Properties predicted by machine learning for materials that may not exist (not first-principles results):

With ML-r2SCAN, quasi-harmonic to first order, we obtain for OsW2Te4 (osmium tungsten telluride) (P-3c1, no. 165) a direction-averaged linear expansion coefficient α_L(300 K) computed with the r2SCAN functional of 9.1 10⁻⁶/K.
With ML-HSE06 + SOC, we obtain for the ZnO/InxAl1−xN (x = 0.25) heterojunction, coherently strained to (10−10)-oriented GaN (remark: this method failed a lab check) a band offset VBM(ZnO) − VBM(In0.25Al0.75N) of 0.28 eV.
With ML-DFT (r2SCAN), we obtain for the (001) surface of Sc3CoZn2 (P4/mmm) a surface formation energy of 1.51 J m-2.
With ML-hybrid DFT (HSE06), we obtain for O on P's site in SrCaP2 (P-62m) (remark: further charges may be stable) a (+1/0) defect level above the top of the valence band of 0.15 eV.
Calculations on Mg(0001) on a MgWO4(−111) (wolframite structure) substrate with ML-r2SCAN+rVV10 with HSE06 band edges yield an n-SBH of 0.41 eV.
Calculations on Ba3SiO5(001) [I4/mcm] with an Y3Ge5(011) [Fdd2] overlayer, lattice match 3 with ML-r2SCAN+rVV10 with HSE06 band edges (remark: this method failed a lab check) yield an n-SBH of 2.63 eV.
With ML-DFT (r2SCAN), we obtain for a neutral N vacancy in La32SiN31 (Pm-3m) (N-rich) a ΔE_f of 0.98 eV.
With ML-hybrid DFT (HSE06), we obtain for NaLi2Bi3S6 (sodium lithium bismuth sulfide) (C2/m, no. 12) an electronic dielectric constant of 8.6.
Calculations on the VN(100)/monolayer arsenene contact with ML-r2SCAN+rVV10 yield an unrelaxed W_sep of 0.66 J m-2.
With ML-PBE0, we obtain for CaLa3Y3Al2O13 (C2/c) a static relative permittivity of 25.5.
With ML-r2SCAN+rVV10, we obtain for Ga(010) on WO2(100) (tugarinovite structure) (remark: this method failed a lab check) an interfacial work of separation of 1.40 J m-2.
Calculations on LaGaNiO4 (lanthanum gallium nickel oxide) (R3, no. 146) with ML-DFT (r2SCAN) yield a B_0 of 157 GPa.
With ML-r2SCAN with HSE06 band edges, we obtain for a v_O center in Sr2LaMoO5N (Cmc21, no. 36) (remark: further charges may be stable) a (+1/0) defect level above the top of the valence band of 3.38 eV.
Calculations on the (1-11) surface of Li4ZnCdSi2Te8 (P-1) with ML-r2SCAN+rVV10 yield a surface formation energy of 0.38 J m-2.
With ML-DFT (r2SCAN), we obtain for a film of RuO2 on CdZnTe2(110) an interface energy of -0.19 J m-2.
Calculations on Sr6Ni2SnO10 (strontium nickel tin oxide) (P42/mnm, no. 136) with ML-DFT-PBEsol yield an estimated VBM–CBM gap of 0.66 eV.
Calculations on a Cl_O center in MgGe2O5 (P-1, no. 2) (growth conditions most conducive to defect formation) with ML-r2SCAN with HSE06 band edges (remark: further charges may be stable) yield a ΔH_f (E_F = E_VBM + E_g/2) of 1.60 eV.
Calculations on Te on As's site in SbAs3Se6 (P21/m) (in the growth that favours it most) with ML-r2SCAN+rVV10 with HSE06 band edges (remark: further charges may be stable) yield a ΔH_f (E_F = E_VBM + E_g/2) of 0.43 eV.
Calculations on Y6Rh5Ga intermetallic (Cmmm, no. 65) with ML-DFT (r2SCAN) yield a bare plasma frequency ω_pl of 3.86 eV.
Calculations on a Sb_i center in ordered Ga0.8In0.2Sb (R3m, no. 160) with ML-r2SCAN+rVV10 with HSE06 band edges (remark: further charges may be stable) yield a (+1/0) defect level above the top of the valence band of 0.27 eV.
With ML-DD-RSH-CAM, we obtain for a v_S center in K2TlY2ScS6 (C2/m, no. 12) (remark: further charges may be stable) a (0/-1) defect level above the top of the valence band of 2.81 eV.
Calculations on the (0001) surface of Lu3Ge2C12 (P-3m1) with ML-r2SCAN+D4 yield a surface formation energy of 0.14 J m-2.
Calculations on CsScCdTe3 (Cmcm) (at 300 K) with ML-r2SCAN+rVV10 yield a monoisotopic lattice thermal conductivity of 1.05 W/m-K.
Calculations on Zr7V3ZnPb2C7 (P-3, no. 147) with ML-DFT (r2SCAN) yield a formation energy of -0.72 eV atom⁻¹.